Estimates, from a fitted model

Columns: ML-estimated atomic volume [Å³ per atom]; ML-estimated formation enthalpy [eV per atom]; ML-estimated melting temperature T_m [K]
Rb2ZrBr6 | 34.1 -1.9 1000
CeAs2CH2O6 | 13.22 -1.7 920
WIr6ClBr6 | 23.3 -0.35 1000
Na3SeAu4Br13 | 29.7 -0.67 540
SrIn2Hg2 (Pnma) | 26.5 -0.41 850
K2NiH12Se2O14 | 10.95 -1.2 620
SbBiF8 | 15.17 -2.3 660
Ge3SbP2 | 22.5 -0.07 890